C$_4$Hf$_2$V$_3$ (C2/m, no. 12) by ML-r2SCAN -> reflectance (650 nm) 50.4 %
ordered Sr$_{0.5}$Ba$_{0.5}$Pt (P2$_1$/m, no. 11) by ML-r2SCAN -> reflectance (650 nm) 40.2 %
Al$_3$Ge$_2$Sr$_8$Y (P4/mmm, no. 123) by ML-r2SCAN -> reflectance (650 nm) 48.7 %
Ge$_3$Hf$_6$OSiTl$_2$ (P$\bar{4}$m2, no. 115) by ML-r2SCAN -> reflectance (650 nm) 49.4 %
CoNiP6 (C2/m) by ML-r2SCAN -> reflectance (650 nm) 44.9 %
Al$_{21}$HfLa$_2$Ti$_9$ (R$\bar{3}$c, no. 167) by ML-r2SCAN -> reflectance (650 nm) 56.6 %
Pd$_{15}$Rh$_{14}$Ti$_2$VZr$_{21}$ (Pmm2, no. 25) by ML-r2SCAN -> reflectance (650 nm) 53.5 %
Au$_5$Co$_2$Zr (I4/mmm, no. 139) by ML-r2SCAN -> reflectance (650 nm) 58.4 %
AlZr2As3 (Immm) by ML-r2SCAN -> reflectance (650 nm) 42.2 %
As$_3$N$_6$O$_5$Sn$_9$Zr$_6$ (Pmm2, no. 25) by ML-r2SCAN -> reflectance (650 nm) 42.7 %
Ga$_4$RhVY$_2$ (Amm2, no. 38) by ML-r2SCAN -> reflectance (650 nm) 53.3 %
Al$_2$Ir$_7$La$_3$ (R$\bar{3}$m, no. 166) by ML-r2SCAN -> reflectance (650 nm) 63.9 %
CaEr$_{18}$Pd$_7$Sn$_6$ (P4/mmm, no. 123) by ML-r2SCAN -> reflectance (650 nm) 51.5 %
CoGa$_4$Zr (Cmcm, no. 63) by ML-r2SCAN -> reflectance (650 nm) 56.6 %
CaH$_7$Ni$_5$ (P6$_3$mc, no. 186) by ML-r2SCAN -> reflectance (650 nm) 41.3 %
Ag$_2$Ba$_3$ScSe$_6$ (R3, no. 146) by ML-r2SCAN+rVV10 -> reflectance (650 nm) 15.0 %
AlNPr$_3$ (Pm$\bar{3}$m, no. 221) by ML-r2SCAN+rVV10 -> reflectance (650 nm) 59.4 %
Rh$_6$ScZr$_5$ (Cmmm, no. 65) by ML-r2SCAN -> reflectance (650 nm) 53.0 %
LaScSe$_2$ (R$\bar{3}$m, no. 166) by ML-r2SCAN+rVV10 -> reflectance (650 nm) 53.3 %
Ir$_5$Mg$_3$ (Cmcm, no. 63) by ML-r2SCAN -> reflectance (650 nm) 62.2 %
Ge$_5$Zn$_2$ (C2/c, no. 15) by ML-r2SCAN -> reflectance (650 nm) 48.4 %
CrIn$_2$P$_2$Te$_3$Zr (R$\bar{3}$m, no. 166) by ML-r2SCAN+rVV10 -> reflectance (650 nm) 40.7 %
Ga$_3$Pt$_2$SnTi$_3$Y$_3$ (P$\bar{6}$, no. 174) by ML-r2SCAN -> reflectance (650 nm) 52.9 %
In$_2$P$_4$ScZr (P2/m, no. 10) by ML-r2SCAN -> reflectance (650 nm) 42.4 %
Bi$_4$Hg$_3$Mg$_2$Na$_2$Y (R3m, no. 160) by ML-r2SCAN -> reflectance (650 nm) 44.8 %
Bi$_2$Pd$_7$W (P2$_1$/c, no. 14) by ML-r2SCAN -> reflectance (650 nm) 61.7 %
Cu$_4$FeNi$_4$Rh$_5$Ru (P4/nmm, no. 129) by ML-r2SCAN -> reflectance (650 nm) 72.4 %
CuMgZn$_{11}$ (C2/m, no. 12) by ML-r2SCAN -> reflectance (650 nm) 78.6 %
Fe$_2$Mo$_3$ (P4/m, no. 83) by ML-r2SCAN -> reflectance (650 nm) 62.3 %
AsAu$_6$GaSr$_2$ (C2/m, no. 12) by ML-r2SCAN -> reflectance (650 nm) 62.5 %
BaRuSb (Pnma, no. 62) by ML-r2SCAN -> reflectance (650 nm) 43.9 %
GaLi$_2$Mg (P$\bar{4}$3m, no. 215) by ML-r2SCAN -> reflectance (650 nm) 41.2 %